Surrogate-model predictions

According to estimated r2SCAN+rVV10, tetragonal molybdenum dioxide (100) on a brownmillerite dicalcium aluminate (010) substrate (remark: this method failed a lab check: work of separation) has a W_sep of 1.7 J m-2.

At the estimated r2SCAN+rVV10 level, α-Ti₂Se(100) on a tetragonal molybdenum disilicide (001) substrate shows a W_sep of 2.9 J m-2.

At the estimated r2SCAN+rVV10 level, the niobium monoxide (110)–rhodium(001) interface (remark: this method has passed no lab check, and failed one on pairs that react) shows a W_sep of 4.1 J m-2.

At the estimated r2SCAN+rVV10 level, orthorhombic iron carbide (110) on a hexagonal niobium diboride (10-11) substrate shows a W_sep of 3.5 J m-2.

According to estimated r2SCAN+rVV10, tetragonal thorium oxytelluride (001) on a monoclinic alumina(100) substrate has a W_sep of 0.3 J m-2.

At the estimated r2SCAN+rVV10 level, Fm-3m Co2FeAl(100) on P6/mmm YbSi2(11-21) shows a W_sep of 4.3 J m-2.

According to estimated r2SCAN+rVV10, P42/mnm SnO2(100) on Fm-3m KI(100) has a W_sep of 0.5 J m-2.

At the estimated r2SCAN+rVV10 level, Cmcm HfGe2(010) on Immm V3B4(001) shows a W_sep of 3.9 J m-2.

At the estimated r2SCAN+rVV10 level, cubic TmAu(110) on a rhombohedral boron subarsenide (10-11) substrate (remark: this method failed a lab check: work of separation) shows a W_sep of 2.8 J m-2.

According to estimated r2SCAN+rVV10, hexagonal niobium diboride (10-11) on an orthorhombic calcium titanate (100) substrate (remark: this method failed a lab check: work of separation) has a W_sep of 1.2 J m-2.

According to estimated r2SCAN+rVV10, the V-terminated trivanadium silicide (111)–barium(110) interface (remark: this method has passed no lab check, and failed one on pairs that react) has a W_sep of 1.7 J m-2.

At the estimated r2SCAN+rVV10 level, P4/mbm Hf3Si2(100) on Pm-3m CoGa(110) shows a W_sep of 3.4 J m-2.